Surrogate-model predictions

1. PtSb(10-10) [P63/mmc] deposited on NbGe2(10-10) [P6222]: ML-predicted r²SCAN+rVV10 separation work 1.7 J m⁻²
2. Ba3As2O8(0001) [R-3m] deposited on Sb2Te3(0001) [R-3m]: ML-predicted r²SCAN+rVV10 separation work 0.3 J m⁻²